{"formula": "Co5Pd4", "sg": "I4/mmm", "xc": "ML-DFT-r2SCAN", "shear modulus [GPa]": 70}